Neural-network predictions for materials that may not exist (not simulated directly)

## InGaP (In content 25%)/AlGaAs (Al content 93.75%) heterojunction, coherently strained to (110)-oriented GaAs
ML-HSE06+SOC results
remark: this method failed a lab check
hole barrier from the first layer into the second: 0.11 eV

## Al0.75Ga0.25Sb/InP on GaSb(001)
ML-HSE06+SOC results
remark: this method failed a lab check
hole barrier from the first layer into the second: 0.53 eV

## In0.6875Al0.3125As0.4375P0.5625/InAlAs (In content 31.25%) heterojunction, coherently strained to (001)-oriented InP
ML-HSE06+SOC results
remark: this method failed a lab check
hole barrier from the first layer into the second: -0.08 eV

## In0.875Al0.0625Ga0.0625As/Al0.125Ga0.875As0.625Sb0.375 heterojunction, coherently strained to (001)-oriented InP
ML-HSE06+SOC results
remark: this method failed a lab check
hole barrier from the first layer into the second: -0.22 eV

## Ge/InAlAs (In content 50%) heterojunction, coherently strained to (001)-oriented Si
ML-HSE06+SOC results
remark: this method failed a lab check
hole barrier from the first layer into the second: 0.71 eV

## CdS0.375Se0.5625Te0.0625/AlAsSb (Sb content 87.5%) heterojunction, coherently strained to (001)-oriented GaSb
ML-HSE06+SOC results
remark: this method failed a lab check
hole barrier from the first layer into the second: -1.09 eV

## In0.5Ga0.5As0.25P0.75/In0.5Al0.3125Ga0.1875P heterojunction, coherently strained to (001)-oriented GaAs0.875Sb0.125
ML-HSE06+SOC results
remark: this method failed a lab check
hole barrier from the first layer into the second: 0.30 eV

## ZnCdSe (Zn content 37.5%)/InAs heterojunction, coherently strained to (001)-oriented In0.625Al0.375As
ML-HSE06+SOC results
remark: this method failed a lab check
hole barrier from the first layer into the second: -0.90 eV

## GaAsSb (Sb content 50%)/In0.3125Al0.6875As0.8125Sb0.1875 heterojunction, coherently strained to (001)-oriented Al0.8125Ga0.1875P
ML-HSE06+SOC results
remark: this method failed a lab check
hole barrier from the first layer into the second: 0.57 eV

## ZnSSe (Se content 37.5%)/Zn0.5625Mg0.4375S0.625Se0.375 heterojunction, coherently strained to (110)-oriented Zn0.9375Cd0.0625S
ML-HSE06+SOC results
remark: this method failed a lab check
hole barrier from the first layer into the second: 0.28 eV

## GaSb/In0.6875Al0.1875Ga0.125As heterojunction, coherently strained to (110)-oriented InP
ML-HSE06+SOC results
remark: this method failed a lab check
hole barrier from the first layer into the second: 0.93 eV

## InAsP (P content 43.75%)/AlSb heterojunction, coherently strained to (001)-oriented InP
ML-HSE06+SOC results
remark: this method failed a lab check
hole barrier from the first layer into the second: -0.56 eV

## Al0.25Ga0.75As0.75P0.25/Ge0.9375Sn0.0625 on AlAs0.8125Sb0.1875(110)
ML-HSE06+SOC results
remark: this method failed a lab check
hole barrier from the first layer into the second: -0.82 eV

## Al0.5Ga0.5As/Al0.9375Ga0.0625As on GaAs(001)
ML-HSE06+SOC results
remark: this method failed a lab check
hole barrier from the first layer into the second: 0.26 eV

## AlGaN (Al content 25%)/In0.1875Al0.25Ga0.5625N heterojunction, coherently strained to (0001)-oriented GaN
ML-HSE06+SOC results
remark: this method failed a lab check
hole barrier from the first layer into the second: -0.21 eV

## In0.625Ga0.375As0.9375P0.0625/InAlAs (In content 25%) heterojunction, coherently strained to (001)-oriented In0.625Al0.375As
ML-HSE06+SOC results
remark: this method failed a lab check
hole barrier from the first layer into the second: 0.27 eV